Machine-learning estimates, not calculations

| formula | space group | system | functional | migration barrier [eV] |
|---|---|---|---|---|
| monoclinic ZrO2 | - | Zr-vacancy-assisted migration of Zr-site Zn, -6 charge state | ML-predicted hybrid DFT (HSE06) | 2.18 |
| TiC | Fm-3m | Nb migration by the vacancy mechanism, rock-salt, on C's site, paired with a vacancy of C | surrogate DFT (r2SCAN) | 4.99 |
| rocksalt TaC | - | C-vacancy-assisted migration of C-site Au | ML-predicted DFT (r2SCAN) | 5.54 |
| wurtzite AlN | - | interstitial Ti (Ti_{i}) diffusion, +3 charge state | estimated DFT (r2SCAN) | 2.05 |